Source of all values: a machine-learned model estimating the named method's output, not calculations or measurements. Some random noise has been added.

Note on a vacancy left by a missing La atom paired with Sc substituting for La at nearest-neighbour distance in La2O3: pairing energy (isolated neutral defects minus neutral pair, positive if bound) with ML-HSE06 is -0.3 eV.
In ML-HSE06, the association energy (energy released on pairing, with all species neutral) associated with a defect pair in InP with the Nb_i defect next to Cl on the P sublattice is about 0.7 eV.
System: C at a site normally held by O and H occupying one O site in adjacent positions in the ZnO lattice; functional: ML-HSE06; binding energy (drop in energy from two distant neutral defects to one neutral pair): 0.3 eV.
[ML-HSE06] The neutral binding energy (referenced to the two isolated neutral defects, positive if pairing is favoured) for one Cr atom in place of a host Mo atom as a nearest neighbour of Nb on the Mo sublattice in MoS2 (P63/mmc) is 0.65 eV.
With exchange and correlation described by ML-HSE06, the complex binding energy (sum of the two neutral formation energies minus that of the neutral pair) for the Au interstitial trapped at a single In vacancy in InGaZnO4 (P2/m) is 5.7 eV.
Here the association energy (energy released on pairing, with all species neutral) for germanium with the H interstitial sitting right next to La occupying one Ge site is given by ML-HSE06 as 2.0 eV.
Property: pair binding energy (neutral charge states, negative if unbound); system: the Sc interstitial adjacent to one O atom in place of a host N atom in cubic BN; ML-HSE06 value: 2.9 eV.
System: an extra Cu atom between lattice sites where FeCo2Si meets Si(110) (remark: an idealized interface); functional: ML-r2SCAN; bulk-to-interface segregation energy: -2.0 eV.
The entry for Cr(110) on Pd2Si(11-21) (Fe2P structure) with C at 13.2 atoms per nm² where the two meet (remark: this method has passed no lab check, and failed one on pairs that react) records the ML-r2SCAN+rVV10 relaxed separation energy per unit area as 0.99 J/m².
Entry for SiGe containing an interstitial W atom and one P atom in place of a host Ge atom as nearest neighbours (remark: all defects neutral): ML-HSE06 binding energy = 0.54 eV.
In this work, the interface segregation energy (lowest-energy interface site minus semiconductor bulk site) for substitutional In on the Si site at the CoSi/Si(111) interface (remark: an idealized interface) at the ML-r2SCAN level is about -1.2 eV.
If you need the neutral-state binding energy for the nearest-neighbour pair of the Nb interstitial and a single Cl interstitial in hexagonal La2O3, ML-HSE06 gives 4.2 eV.
With ML-r2SCAN, the segregation energy (final minus initial energy as the dopant leaves the semiconductor interior for the best interface site) for one Pd atom in an interstitial position at the interface of VN on Si(110) (remark: an idealized interface) is -0.87 eV.
Going by ML-HSE06, the neutral-pair binding energy (positive when the pair is more stable than its separate neutral parts) for SiO2 containing substitutional Zr on the Si site and Br on the O sublattice as nearest neighbours should be about 1.8 eV.
For the capture energy (drop in energy on adding one neutral interstitial to the neutral cluster) of one W atom in an interstitial position bound to the vacancy-centred SiV cluster in Ge (Fd-3m), ML-HSE06 yields about 4.09 eV.
If you need the dopant segregation energy (best interface site relative to the semiconductor interior, negative if the interface is preferred) for N occupying one Si site at the interface of Si(001) with an overlayer of Ti2N (relaxed from COD 1100031) (remark: an idealized interface), ML-r2SCAN gives -2.9 eV.
The ML-r2SCAN value of the dopant segregation energy for the Hf2Au/Si(110) heterointerface hosting Al occupying one Si site (remark: an idealized interface) is -1.5 eV.
Applied to the 1NN complex of Ag at a site normally held by Zr with an interstitial Fe atom in ZrO2, ML-HSE06 gives the pair binding energy (neutral charge states, negative if unbound) as 5.14 eV.
